ML-r2SCAN gives OsAsSe (P2₁/c) a r2SCAN gap without the coupling of 1.04 eV.
ML-r2SCAN predicts that NaTaWN4 (I-4) has a r2SCAN gap without the coupling of 2.50 eV.
ML-r2SCAN predicts that RaF₂ (P6̄2m) has a r2SCAN gap without the coupling of 6.74 eV.
ML-r2SCAN predicts that C5H4MgN2O5 (P21) has a r2SCAN gap without the coupling of 3.56 eV.